Predictions of a model fitted to DFT for materials that may not exist:

When the Sr3Fe2O5I2 homobilayer is calculated with ML-r2SCAN+rVV10 (remark: this method failed a lab check), the interfacial work of separation is 0.292 J/m2.
When the NbIS5 homobilayer is calculated with ML-r2SCAN+rVV10 (remark: this method failed a lab check), the interfacial work of separation is 0.253 J/m2.